Surrogate-model predictions for known or invented materials (not first-principles results).

With ML-r²SCAN+rVV10, we obtain for the (02-21) face of trigonal CdHfAc2Te2S4 (P31, trigonal) an ionisation energy of 5.30 eV. With ML-r²SCAN+rVV10, we obtain for a film of Cr(110) on Sr-ended SrZrO3(101) (remark: this method failed a lab check) a work of separation of 1.30 J/m^2.